Within ML-r²SCAN+rVV10, orthorhombic KPtRbSe2 (#44) is found to have a mean electron effective mass of 0.70 electron masses. Sr2La3Tl3PbBr18 (P-31c) was studied in ML-r²SCAN+rVV10, where its mean electron effective mass equals 11.5 electron masses. Within ML-r²SCAN, YBiOSe2 (P21) is found to have a mean electron effective mass of 0.48 electron masses. orthorhombic LiHPO3·2H2O (#19) was studied in ML-r²SCAN, where its mean electron effective mass equals 1.80 electron masses. hexagonal B3Ba7IO13Si (#186) was studied in ML-r²SCAN, where its mean electron effective mass equals 0.83 electron masses. Within ML-r²SCAN, cubic Cr3In3Mn2S12Zn (#217) is found to have a mean electron effective mass of 0.86 electron masses. Within ML-r²SCAN+rVV10, tetragonal MnSb4Se8Zn (#81) is found to have a mean electron effective mass of 0.50 electron masses. Within ML-r²SCAN+rVV10, triclinic C18H30O2 (#2) is found to have a mean electron effective mass of 5.8 electron masses. Within ML-r²SCAN, monoclinic Cu2HfI6 (#12) is found to have a mean electron effective mass of 1.12 electron masses. C15Rb10F2O (P-1) was studied in ML-r²SCAN+rVV10, where its mean electron effective mass equals 1.44 electron masses. Within ML-r²SCAN+rVV10, tetragonal O9SSrTa2Ti2 (#129) is found to have a mean electron effective mass of 0.68 electron masses. Within ML-r²SCAN+rVV10, triclinic F18N8Se13 (#2) is found to have a mean electron effective mass of 6.4 electron masses. Sn2MoO6 (Cc) was studied in ML-r²SCAN+U, where its mean electron effective mass equals 1.58 electron masses. Within ML-r²SCAN, monoclinic ordered K0.75Rb0.25Ba2Cl5 (#15) is found to have a mean electron effective mass of 0.69 electron masses. Within ML-r²SCAN, Sr2N3H (Amm2) is found to have a mean electron effective mass of 0.90 electron masses. Within ML-r²SCAN+rVV10, rhombohedral LiN2Ta (#166) is found to have a mean electron effective mass of 0.51 electron masses. orthorhombic Ba11P10 (#71) was studied in ML-r²SCAN+rVV10, where its mean electron effective mass equals 1.19 electron masses. monoclinic CdO6PdY2 (#5) was studied in ML-r²SCAN, where its mean electron effective mass equals 2.76 electron masses. orthorhombic O5Sc2Ti (#36) was studied in ML-r²SCAN, where its mean electron effective mass equals 4.3 electron masses. Within ML-r²SCAN+rVV10, Cs3K3Nb2S6O2 (R3m) is found to have a mean electron effective mass of 2.33 electron masses. Within ML-r²SCAN+rVV10, tetragonal C24H20PI (#82) is found to have a mean electron effective mass of 4.7 electron masses. Within ML-r²SCAN, cubic F7Fr2Na4ORh (#225) is found to have a mean electron effective mass of 2.75 electron masses. Within ML-r²SCAN+rVV10, trigonal B2CaO6Zn2 (#147) is found to have a mean electron effective mass of 0.51 electron masses. cubic BeMoO4 (#216) was studied in ML-r²SCAN, where its mean electron effective mass equals 3.7 electron masses. Within ML-r²SCAN+rVV10, triclinic GaInS3Se3Zn3 (#2) is found to have a mean electron effective mass of 0.203 electron masses. rhombohedral BCaO3 (#148) was studied in ML-r²SCAN+U, where its mean electron effective mass equals 3.1 electron masses. C3H9Ga3NO14P3 (Cc) was studied in ML-r²SCAN+rVV10, where its mean electron effective mass equals 1.05 electron masses. Within ML-r²SCAN+rVV10, monoclinic C12H6N2O2Se2 (#14) is found to have a mean electron effective mass of 3.9 electron masses. Within ML-r²SCAN, orthorhombic ErO3Y (#62) is found to have a mean electron effective mass of 0.77 electron masses. Within ML-r²SCAN+rVV10, tetragonal Bi2ClInO2SSe (#107) is found to have a mean electron effective mass of 0.227 electron masses. Within ML-r²SCAN, monoclinic AsCa2InO6 (#15) is found to have a mean electron effective mass of 0.39 electron masses. Within ML-r²SCAN+rVV10, Na2SnHfSe4 (C2/c) is found to have a mean electron effective mass of 0.63 electron masses.